Estimated by a model fitted to DFT

* monoclinic HfO2, single O atom replacing Hf as a nearest neighbour of a single Cu interstitial: ML-HSE06 Fermi-level-dependent binding energy at the conduction band's bottom 1.76 eV